B6Se in Pnma; ML-DFT (r2SCAN); estimated band gap 2.74 eV
Cs3Ba5ThF17 in Pm; ML-DFT (r2SCAN); estimated band gap 6.70 eV
Cs3Hg2Cl2F5 in I4/mmm; ML-r2SCAN+rVV10; estimated band gap 2.00 eV
ZnPdGa2Te5 in P21/m; ML-r2SCAN+rVV10; estimated band gap 0.00 eV